Estimated by a model fitted to DFT

GeO2, interstitial Co atoms, q = 0, α-quartz by estimated HSE06 -> diffusion barrier 0.46 eV
ZrO2 (P21/c), I on the O site paired with a O vacancy in the +1 charge state, monoclinic by estimated r2SCAN -> long-range migration barrier 2.81 eV
SiC (P63mc), manganese migration by the vacancy mechanism, 4H, on C's site, paired with a vacancy of C, charge -1 by ML-HSE06 -> kinetic barrier to long-range diffusion 4.45 eV
monoclinic HfO2, +3 state of vacancy-assisted P on O sites (with V_O) by estimated HSE06 -> migration energy 2.33 eV